Compound  Functional  Remark  n-type barrier height [eV]
Mg$_5$Ga$_2$/BeTe(110) stack  ML-r2SCAN with HSE06 band edges  this method failed a lab check  1.43
TaPd2 on 6H-SiC(0001)  ML-r2SCAN with HSE06 band edges  this method failed a lab check  1.18
Ti$_5$Si$_3$/GaN(000$\bar{1}$) stack  ML-r2SCAN with HSE06 band edges  this method failed a lab check  0.80
TaAl$_3$/O-terminated diamond(100) stack  ML-r2SCAN with HSE06 band edges  this method failed a lab check  3.11
RhGe on 4H-SiC(000-1)  ML-r2SCAN with HSE06 band edges  this method failed a lab check  1.29
ReO3 on H-terminated diamond(110)  ML-r2SCAN with HSE06 band edges  this method failed a lab check  4.91
NiSi/AlN(10$\bar{1}$0) stack  ML-r2SCAN with HSE06 band edges  this method failed a lab check  2.53
ScRh$_3$/Si(111) stack  ML-r2SCAN with HSE06 band edges  this method failed a lab check  0.55
TaS2 on Si(001)  ML-r2SCAN with HSE06 band edges  this method failed a lab check  0.30
AuZn/N-terminated diamond(100) stack  ML-r2SCAN with HSE06 band edges  this method failed a lab check  3.37
AgZn/Ga$_2$AsP(001) stack  ML-r2SCAN with HSE06 band edges  this method failed a lab check  1.27
Zr on β-Ga2O3(010)  ML-r2SCAN with HSE06 band edges  this method failed a lab check  0.15
Nb$_3$Sb/ZnO(000$\bar{1}$) stack  ML-r2SCAN with HSE06 band edges  this method failed a lab check  0.14
Y$_2$Au/GaN(000$\bar{1}$) stack  ML-r2SCAN with HSE06 band edges  this method failed a lab check  0.54
CaAg/AlN(000$\bar{1}$) stack  ML-r2SCAN with HSE06 band edges  this method failed a lab check  2.56
TaNi2Ga on Ge(110)  ML-r2SCAN with HSE06 band edges  this method failed a lab check  0.48
Mg5Ga2 on GaP(001)  ML-r2SCAN with HSE06 band edges  this method failed a lab check  1.08
NbO/Si(111) stack  ML-r2SCAN with HSE06 band edges  this method failed a lab check  0.36
HfNi2Ga on Si(001), with segregated Ag  ML-r2SCAN with HSE06 band edges  this method failed a lab check  0.40
V2H on GaAs(110)  ML-r2SCAN with HSE06 band edges  this method failed a lab check  0.48
TiSi/c-BN(001) stack  ML-r2SCAN with HSE06 band edges  this method failed a lab check  3.16
VPd$_2$/diamond(100) stack  ML-r2SCAN with HSE06 band edges  this method failed a lab check  4.02
Pt5Ga3 on GaN(10-10)  ML-r2SCAN with HSE06 band edges  this method failed a lab check  1.14
TaNi$_3$/AlGaSb$_2$(110) stack  ML-r2SCAN with HSE06 band edges  this method failed a lab check  0.41
Pd$_2$B/Si(111) stack, with In segregated at the interface  ML-r2SCAN with HSE06 band edges  this method failed a lab check  0.63
Rh$_2$Sn/β-Ga$_2$O$_3$(001) stack  ML-r2SCAN with HSE06 band edges  this method failed a lab check  1.06
YIr/Ga$_2$AsP(110) stack  ML-r2SCAN with HSE06 band edges  this method failed a lab check  0.93
LaRh$_3$/AlN(0001) stack  ML-r2SCAN with HSE06 band edges  this method failed a lab check  2.85
RhBi on ZnO(0001)  ML-r2SCAN with HSE06 band edges  this method failed a lab check  -0.57
ScPd/InGaP$_2$(110) stack  ML-r2SCAN with HSE06 band edges  this method failed a lab check  0.66
BaSi/AlN(000$\bar{1}$) stack  ML-r2SCAN with HSE06 band edges  this method failed a lab check  3.01
V$_2$Ga$_5$/AlGaN$_2$(10$\bar{1}$0) stack  ML-r2SCAN with HSE06 band edges  this method failed a lab check  1.66